ML estimates for real and hypothetical materials (not simulated directly):

Pd3As2S8 [#164] / ML-HSE06 / estimated VBM–CBM gap: 2.34 eV
ZrPd3/CdSe(000-1) Schottky contact / ML-r2SCAN / energy per unit interface area: 0.85 J/m2
InP0.875Sb0.125/In0.625Ga0.375As0.5P0.5 on InAs0.1875P0.8125(001) / ML-HSE06+SOC (remark: this method failed a lab check) / conduction band lineup (In0.625Ga0.375As0.5P0.5 measured from InP0.875Sb0.125): -0.06 eV
amorphous Nb73Ta27 oxide / ML-r2SCAN with HSE06's shift (remark: a learned potential made the glass; this method failed a lab check) / estimated Tauc bandgap Eg: 4.20 eV
Sr3SnS4 [#47] / ML-r2SCAN+rVV10 / formation energy from the elements: -1.96 eV/atom
NaMnAs [#129], (001) facet / ML-r2SCAN / E_surf: 0.25 J/m2
HgPdF6 [#148], V_F center / ML-DD-RSH-CAM (remark: further charges may be stable) / transition level ε(1+/0) measured from the VBM: 2.52 eV
amorphous Si52B32Fe16 oxide / ML-r2SCAN+rVV10 (remark: a learned potential made the glass) / material density: 2.41 g/cm3
interface of β-Al0.5In0.25Ga1.25O3 with β-AlxIn1−xGaO3 (x = 0.75) grown on β-Al0.5Ga1.5O3(001) / an ML model of a dielectric-dependent hybrid+SOC (remark: this method failed a lab check) / valence band lineup (β-Al0.5In0.25Ga1.25O3 measured from β-Al0.75In0.25GaO3): 0.10 eV
crystalline Ti3AlC4/a-HfSiO4 gate stack / ML-r2SCAN (remark: a learned potential made the glass) / unrelaxed W_sep: 2.53 J/m2
Y2Ni5In5 [#47] / ML-r2SCAN / formation energy from the elements: -0.36 eV/atom
amorphous Al0.5Ge0.5O1.5N0.17 on 4H-SiC / ML-r2SCAN with hybrid band edges (remark: a learned potential made the glass; this method failed a lab check) / conduction-band offset ΔEc (Al0.5Ge0.5O1.5N0.17 relative to 4H-SiC): 0.16 eV